Neural-network predictions (not first-principles results).

At the ML-r2SCAN level, monoclinic ZnZrY$_{2}$O$_{6}$ (C2, No. 5) shows a bulk modulus B$_{0}$ of 147 GPa. According to ML-r2SCAN, TiAlLaO$_{x}$ glass (Ti:Al:La = 50:39:11) (remark: a learned potential made the glass) has a predicted E$_{g}$ including tail states of 3.09 eV. According to ML-r2SCAN+rVV10 with HSE06 band edges, Pnma YAlO$_{3}$ (100) grown on I4$_{1}$/a SrZnF$_{4}$ (112) has a valence band offset E$_{v}$(YAlO$_{3}$) − E$_{v}$(SrZnF$_{4}$) of 2.43 eV. At the ML-r2SCAN level, LiEr4Ge4 (Pnma) (remark: 4f levels left out) shows a predicted band gap E$_{g}$ of 0.00 eV. At the ML-r2SCAN level, the hexagonal Cr$_{5}$Te$_{8}$(10$\bar{1}$3) surface (P6$_{3}$mc, No. 186) shows a γ$_{surf}$ of 0.45 J m⁻². According to ML-r2SCAN, the (010) surface of ZnAl2P2S (Pca21) has a meta-GGA (r2SCAN) adsorption energy for *H of 1.25 eV. According to ML-PBEsol, rhombohedral Ga$_{4}$RhMn$_{3}$ (R3, No. 146) has a predicted band gap E$_{g}$ of 0.00 eV. At the ML-r2SCAN level, the tetragonal Pt$_{3}$PdFe$_{3}$Al(1 0 0) surface (I$\bar{4}$m2, No. 119) shows an E$_{vac}$ − E$_{F}$ of 4.69 eV. At the ML-r2SCAN+D3 level, As–Sb–Te–S glass (8 at.% As, 10 at.% Sb, 58 at.% Te and 24 at.% S) (remark: a learned potential made the glass) shows a predicted band gap excluding tail states of 1.02 eV. At the ML-HSE06 + SOC level, In$_{0.625}$Ga$_{0.375}$As$_{0.125}$P$_{0.875}$/In$_{0.0625}$Ga$_{0.9375}$As$_{0.25}$Sb$_{0.75}$, pseudomorphic on In$_{0.375}$Ga$_{0.625}$As(001) (remark: this method failed a lab check) shows a conduction band offset E$_{c}$(In$_{0.0625}$Ga$_{0.9375}$As$_{0.25}$Sb$_{0.75}$) − E$_{c}$(In$_{0.625}$Ga$_{0.375}$As$_{0.125}$P$_{0.875}$) of 0.25 eV. At the ML-r2SCAN level, hexagonal Cu$_{7}$Zn$_{12}$Al$_{11}$Lu$_{3}$ (P6$_{3}$/mcm, No. 193) shows a modulus of elasticity in shear of 62 GPa. According to an ML model of a dielectric-dependent hybrid + SOC, β-AlGaO3/β-Al0.25In0.25Ga1.5O3 on β-Lu2Se3(001) (remark: this method failed a lab check) has a valence band offset E$_{v}$(β-AlGaO$_{3}$) − E$_{v}$(β-Al$_{0.25}$In$_{0.25}$Ga$_{1.5}$O$_{3}$) of -0.09 eV. At the ML-r2SCAN level, an amorphous SiO$_{2}$–HfO$_{2}$ dielectric stack incorporating a layer of Ga–Pr–O with cation fractions of 75% Ga and 25% Pr (remark: a learned potential made the glass; this method failed a lab check; the HfO2 is largely crystalline) shows a V$_{th}$ shift of -0.135 V. According to ML-r2SCAN+rVV10, P4/mmm Sr2Nb5O9(001) on P-3m1 Mg3Sb2(10-11) (remark: this method failed a lab check) has a work of interfacial separation of 1.14 J m⁻². At the ML-r2SCAN+rVV10 level, tetragonal lead orthogermanate (Pb$_{2}$GeO$_{4}$) (P4$_{2}$/mbc, No. 135) shows a m$_{e}$* of 0.45 mₑ. According to ML-r2SCAN with HSE06 band edges, a zinc interstitial in orthorhombic HfZn$_{2}$O$_{4}$ (Pnma, No. 62) (under the most favorable growth conditions for the defect) (remark: further charges may be stable) has a defect formation energy E^f for a mid-gap Fermi level of 0.10 eV. According to ML-RPBE, the (10-14) surface of SrSn(AlO3)2 (R-3) has an adsorption energy of atomic hydrogen at the GGA-RPBE level of -0.07 eV. According to ML-r2SCAN+rVV10 with HSE06 band edges, P$\bar{3}$1c Ti$_{3}$O (0001) on a P$\bar{4}$m2 InGaP$_{2}$ (112) [zincblende (110)] substrate (remark: this method failed a lab check) has a Schottky barrier Φ$_{n}$ of 0.71 eV. At the ML-r2SCAN+U level, antipovite (Cu$_{5}$O$_{10}$P$_{2}$) shows a modulus of elasticity in shear of 41.7 GPa. According to ML-r2SCAN+rVV10 with HSE06 band edges, P2$_{1}$/m Ir$_{4}$Si$_{5}$ (001) on a P$\bar{3}$m1 Ge$_{2}$Sb$_{2}$Te$_{5}$ (0001) substrate (remark: this method failed a lab check) has a Schottky barrier Φ$_{n}$ of 0.02 eV. According to ML-r2SCAN+rVV10, the hexagonal NbKO$_{2}$(20$\bar{2}$3) surface (P$\bar{6}$m2, No. 187) has an IP of 2.16 eV. At the ML-r2SCAN level, the orthorhombic CoCaB$_{4}$(1 0 0) surface (Pbam, No. 55) shows a γ$_{surf}$ of 2.42 J m⁻². According to ML-PBE0, monoclinic Na$_{2}$ZrNbC$_{2}$O$_{12}$P (Cc, No. 9) has an ε$_{∞}$ of 2.82. At the ML-r2SCAN+rVV10 level, P42/mnm RuO2(100) on F-43m ZnTe(110) (remark: this method failed a lab check) shows a work of interfacial separation of 0.71 J m⁻².